Task: estimate the ML-r2SCAN result for a (001) slab of Sc6Nb3Ir4PtN6 [F222].
Answer: work function 3.51 eV

Q: What does ML-r²SCAN+rVV10 give for US4Br [Pc]?
A: The electron effective mass is 11.5 electron masses.

Task: estimate the ML-HSE06 result for NbSi23O48 [P1].
Answer: predicted band gap 2.34 eV

Q: What does ML-r2SCAN give for Sm3Sc2Ni3 [P63/mcm]?
A: The formation energy is -0.25 eV per atom.

Task: estimate the ML-r2SCAN result for a TiSi3 electrode on a-HfO2, with 4.5 interfacial O atoms per nm² (remark: a learned potential made the glass; this method failed a lab check).
Answer: effective work function 3.90 eV

Q: What does an ML model of a dielectric-dependent hybrid + SOC give for the interface of Sr0.5Ca0.5Zr0.75Hf0.25O3 with Sr0.5Pb0.5Sn0.25Ti0.75O3 on Ba0.5Pb0.5TiO3(001) (remark: this method failed a lab check)?
A: The hole barrier from the first layer into the second is -1.33 eV.

Task: estimate the ML-r²SCAN with HSE06's shift result for amorphous Mg81La10Zr9 oxide (remark: a learned potential made the glass; this method failed a lab check).
Answer: predicted Tauc gap 4.98 eV

Q: What does ML-r²SCAN+rVV10 give for a (102) slab of KSbSe2 [C2/c]?
A: The ionization energy is 4.46 eV.

Task: estimate the ML-r2SCAN result for a dilute solid solution of silicon in body-centered cubic Mo.
Answer: heat of solution from its element -0.54 eV

Q: What does ML-r²SCAN+U on a learned potential's paths give for Cr vacancy diffusion in Mn5CrBMo2O14 [Pnma] (ion charge: 2, path: the easiest)?
A: The migration barrier is 2.49 eV.

Q: What does an ML model of a dielectric-dependent hybrid + SOC give for the interface of SrHfO3 with KTa0.25Nb0.75O3 on K0.5Ag0.5NbO3(001) (remark: this method failed a lab check)?
A: The electron barrier from the first layer into the second is -2.97 eV.

Task: estimate the ML-HSE06 result for Be4AlHC2O [P63mc].
Answer: electronic permittivity 5.48